To the reader: each result here is what a machine-learned model estimates the named functional would give, not a calculation or measurement. Some random noise has been added.

Using estimated r2SCAN, we find that the relaxed work of separation (cost per unit area of detaching the film, with the impurity on the more favourable face) for W(110) on Mn5Si3-type Ti5Si3(10-10) with 9.2 S atoms per square nanometre between them (remark: not checked against measurements) is 0.8 J/m2.
Estimated r2SCAN+rVV10 | an interface holding an amount of F equivalent to 0.42 ML between Rh(001) and orthorhombic perovskite-type CaTiO3(100) (remark: this method failed a lab check: a work of adhesion's change between two substrates) | relaxed work of separation (cost per unit area of detaching the film, with the impurity on the more favourable face) | 2.0 J/m2
For reference, the estimated r2SCAN relaxed work of separation for the Sb(0001)/B-ended ScB2(11-21) (aluminium diboride structure) interface with H at a dose of 1.9e14 cm^-2 (remark: not checked against measurements) is 1.0 J/m2.
With the estimated r2SCAN+rVV10 functional, the relaxed separation work for the Pb(111)/V-ended V2AlC(0001) (211 MAX structure) boundary decorated with S at 11.8 atoms per nm² (remark: this method has passed no lab check, and failed one on pairs that react) works out to about 0.7 J/m2.
Note that the estimated r2SCAN relaxed separation work for Pb(001) in contact with TaN-ended TaN(11-21) (ε-TaN structure) across an interface containing Si at an areal density of 6.7 nm^-2 (remark: not checked against measurements) is 1.0 J/m2.
Within estimated r2SCAN, the work of separation for Nb(110) on PtCoO2(01-12) (delafossite structure) with 4.3 atoms of Mn per square nanometre where the two meet (remark: not checked against measurements) comes to about 3.3 J/m².
The estimated r2SCAN functional places the work of adhesion (energy per area to part the interface into relaxed surfaces, leaving the impurity where the energy is lower) for the Ta(110)/HfO2(001) (baddeleyite structure) junction incorporating S at a coverage of 0.36 ML (remark: not checked against measurements) at about 0.5 J/m2.
